In place of calculations or measurements, all entries below give a machine-learned model's estimate of what the named method would yield. Some random noise has been added.

Density functional theory with ML-estimated HSE06 hybrid DFT puts the stepwise interstitial binding energy for a vacant site bordered by two Al in substitutional positions in diamond cubic Si with an interstitial Hf atom attached (remark: all defects neutral) at about 2.2 eV.
What does ML-estimated r2SCAN meta-GGA give for the relaxed work of adhesion of the Au (111)-on-TaSi2 (11-21) (C40 type) interface carrying 7.8e14 atoms/cm² of Cl (remark: not checked against measurements)? about 0.04 J/m².
According to ML-estimated HSE06 hybrid DFT, the binding energy (neutral pair from neutral constituents, energy released on pairing) for a calcium–vacancy defect pair (Ca_Ge–V_Si) in zinc-blende SiGe (compositionally ordered alloy) equals about 3.0 eV.
Going by ML-estimated HSE06 hybrid DFT, the binding energy (positive if they attract) (between neutral defects) for Ag_Ge-Bi_Si in zincblende SiGe (F-43m, alloy in an ordered configuration) should be about 1.5 eV.
Density functional theory with ML-estimated r2SCAN+rVV10 puts the relaxed work of separation (cost per unit area of detaching the film, with the impurity on the more favourable face) for Ru (0001) bonded to Si-terminated La2SiO5 (010) (X1 oxyorthosilicate type) with N at a coverage of 1/3 ML in between (remark: this method failed a lab check: a work of adhesion's change between two substrates) at 1.0 J/m².
We consider interstitial H next to interstitial Zn in zinc-blende CdTe (F-43m), for which the ML-estimated HSE06 hybrid DFT binding energy (positive if they attract) (between neutral defects) is 1.8 eV.
If ML-estimated r2SCAN meta-GGA is used for the Pt (111)-on-SnO2 (101) (rutile type) interface carrying O at a dose of 1.2e15 cm^-2 (remark: not checked against measurements), the resulting film-substrate work of separation (including relaxation, with the impurity remaining on the surface where it is more stable) is about 0.2 J/m².
The Eb for neutral defects (isolated defects minus complex) that ML-estimated HSE06 hybrid DFT assigns to the B interstitial neighboring a substitutional vanadium impurity at the Zr site in zircon-type ZrSiO₄ is 2.96 eV.
The ML-estimated r2SCAN+rVV10 value of the work of adhesion (energy per area to part the interface into relaxed surfaces, leaving the impurity where the energy is lower) for a layer of Re (0001) on a substrate of Si3N4 (0001) (β-silicon nitride structure) with 10.0 atoms of H per square nanometre sandwiched between them (remark: this method failed its lab check) is 1.83 J/m².
We report the ML-estimated r2SCAN meta-GGA segregation energy per atom (most stable interface position minus a position inside the semiconductor) for the Fe interstitial located at the Si (111)/TiCr2 boundary (remark: an idealized interface) as -2.99 eV.
The short answer is that the ML-estimated r2SCAN meta-GGA segregation energy (final minus initial energy as the dopant leaves the semiconductor interior for the best interface site) for interstitial Ru at the junction of a-Y2O3 and Si (100) (remark: an idealized interface; a learned potential made the glass) is 0.0 eV.
The value we adopt for the ML-estimated r2SCAN meta-GGA bulk-to-interface transfer energy (dopant energy at the best interface site minus that in the semiconductor) of Al on a host lattice site where a-ScTaO4 meets Si (100) (remark: an idealized interface; a learned potential made the glass) is -0.4 eV.
Using ML-estimated HSE06 hybrid DFT, we find that the binding energy (neutral pair relative to its separate neutral parts, positive if bound) for the Cr-on-Te substitution paired with substitutional Pt on the Te site at nearest-neighbour distance in single-layer MoTe2 is about 0.87 eV.
The ML-estimated HSE06 hybrid DFT number for the binding energy (positive if they attract) (between neutral defects) of Ge on Si's site next to interstitial Pd in diamond cubic Si (Fd-3m) is -0.1 eV.
